Surrogate-model predictions

crystal & space group & system & functional & result \\
\hline
baddeleyite (ZrO$_{2}$) & - & sodium–tantalum defect pair (NaZr–TaZr) & ML-estimated DFT-HSE06 & binding energy E$_{b}$ for Na$_{\mathrm{Zr}}^{-3}$ + Ta$_{\mathrm{Zr}}^{+1}$ ⇌ (Na$_{\mathrm{Zr}}$–Ta$_{\mathrm{Zr}}$)$^{-2}$ (positive = bound) 0.75 eV \\
Si & - & manganese–manganese defect pair (Mn$_{\mathrm{i}}$–Mn$_{\mathrm{i}}$) & ML-estimated DFT-HSE06 & binding energy E$_{b}$ for Mn$_{\mathrm{i}}^{0}$ + Mn$_{\mathrm{i}}^{+1}$ ⇌ (Mn$_{\mathrm{i}}$–Mn$_{\mathrm{i}}$)$^{+1}$ (positive = bound) 1.04 eV \\
4H-SiC & P6$_{3}$mc & lanthanum–nitrogen defect pair (La$_{\mathrm{C}}$–N$_{\mathrm{i}}$) & ML-estimated DFT-HSE06 & binding energy E$_{b}$ for Fermi energy at the valence band edge (positive = bound) 0.46 eV \\
GaAs & - & magnesium–rhenium defect pair (MgGa–ReGa) & ML-estimated DFT-HSE06 & binding energy E$_{b}$ for neutral defects (positive = bound) 1 eV \\
AlN & - & carbon–manganese defect pair (C$_{\mathrm{N}}$–Mn$_{\mathrm{i}}$) & ML-predicted DFT-HSE06 & binding energy E$_{b}$ for C$_{\mathrm{N}}^{-1}$ + Mn$_{\mathrm{i}}^{+1}$ ⇌ (C$_{\mathrm{N}}$–Mn$_{\mathrm{i}}$)$^{0}$ (positive = bound) 1.51 eV \\
ZrSiO$_{4}$ & I4$_{1}$/amd & strontium–zinc defect pair (SrSi–ZnSi) & surrogate DFT-HSE06 & binding energy E$_{b}$ for Sr$_{\mathrm{Si}}^{-2}$ + Zn$_{\mathrm{Si}}^{-2}$ ⇌ (Sr$_{\mathrm{Si}}$–Zn$_{\mathrm{Si}}$)$^{-4}$ (positive = bound) -1.12 eV \\
GaP & - & lanthanum–oxygen defect pair (LaGa–OP) & ML-estimated DFT-HSE06 & binding energy E$_{b}$ for Fermi energy at the conduction band edge (positive = bound) 1.25 eV \\
antiferrodistortive SrTiO$_{3}$ & - & aluminum–hafnium defect pair (AlTi–HfTi) & ML-predicted DFT-HSE06 & binding energy E$_{b}$ for Fermi level at the host's own trapped hole's level (positive = bound) 0.04 eV \\
rhombohedral LaAlO$_{3}$ & R-3c & silicon–sodium defect pair (Si$_{\mathrm{Al}}$–Na$_{\mathrm{i}}$) & estimated DFT-HSE06 & binding energy E$_{b}$ for Si$_{\mathrm{Al}}^{+1}$ + Na$_{\mathrm{i}}^{+1}$ ⇌ (Si$_{\mathrm{Al}}$–Na$_{\mathrm{i}}$)$^{+2}$ (positive = bound) -0.02 eV \\
beta-Ga$_{2}$O$_{3}$ & C2/m & strontium–hydrogen defect pair (Sr$_{\mathrm{Ga}}$–H$_{\mathrm{i}}$) & ML-DFT-HSE06 & binding energy E$_{b}$ for Sr$_{\mathrm{Ga}}^{-1}$ + H$_{\mathrm{i}}^{+1}$ ⇌ (Sr$_{\mathrm{Ga}}$–H$_{\mathrm{i}}$)$^{0}$ (positive = bound) 0.74 eV \\
hexagonal La$_{2}$O$_{3}$ & P-3m1 & strontium–tungsten defect pair (SrLa–WLa) & ML-predicted DFT-HSE06 & binding energy E$_{b}$ for Sr$_{\mathrm{La}}^{-1}$ + W$_{\mathrm{La}}^{-2}$ ⇌ (Sr$_{\mathrm{La}}$–W$_{\mathrm{La}}$)$^{-3}$ (positive = bound) -0.09 eV \\
corundum (Al$_{2}$O$_{3}$) & - & rhenium–chlorine defect pair (Re$_{\mathrm{Al}}$–Cl$_{\mathrm{i}}$) & ML-estimated DFT-HSE06 & binding energy E$_{b}$ for Re$_{\mathrm{Al}}^{+1}$ + Cl$_{\mathrm{i}}^{-1}$ ⇌ (Re$_{\mathrm{Al}}$–Cl$_{\mathrm{i}}$)$^{0}$ (positive = bound) 1.76 eV \\